Sr₆CaZr(BO₃)₆ (No. 148)
functional: ML-r2SCAN
zero-point vibrational energy: 87 meV atom⁻¹